Rough figures, taken from calculations and perturbed at random

approximate HSE06 gives a pair made of a substitutional Al impurity at the Hf site and a substitutional Al impurity at the Hf site in monoclinic HfO₂ (space group P2₁/c, #14) (remark: the host may rearrange around Al_Hf–Al_Hf(+2); a lower state of Al_Hf–Al_Hf(+2) may be missing; the host may rearrange around Al_Hf(+1)) a binding energy (positive if they attract) (Al_Hf(+1) + Al_Hf(+1) → Al_Hf–Al_Hf(+2)) of 1.98 eV.
approximate HSE06 gives a pair made of a C self-interstitial and a C self-interstitial in 4H-SiC a transition level below conduction band (+1/0) of 2.14 eV.
approximate HSE06 predicts that a pair made of a substitutional Si impurity at the Al site and a substitutional Ge impurity at the Al site in sapphire (Al₂O₃) has a transition level above valence band (+2/0) of 5.34 eV.
approximate r²SCAN predicts that Sb migration by the interstitial mechanism in LaAlO3 (space group R-3c) (rhombohedral, charge +3) has a migration barrier (in all three dimensions) of 1.83 eV.
approximate HSE06 predicts that a vacancy of B next to interstitial H in cubic BAs (space group F-43m) has a binding energy (positive if they attract) (Fermi level at mid-gap) of 2.97 eV.
approximate HSE06 predicts that a pair made of a substitutional Pt dopant and a substitutional Al dopant in diamond cubic Si (space group Fd3̄m, #227) has a binding energy (positive if they attract) (Al_Si(-1) + Pt_Si(0) → Al_Si–Pt_Si(-1)) of 0.72 eV.
approximate HSE06 predicts that Be on B's site next to C on N's site in BN (space group F-43m) has a binding energy (positive if they attract) (between neutral defects) of 1.27 eV.
approximate HSE06 predicts that a pair made of a substitutional Ca impurity at the Ga site and a substitutional Al impurity at the Ga site in β-Ga₂O₃ (space group C2/m, #12) has a transition level below conduction band (+1/0) of 3.05 eV.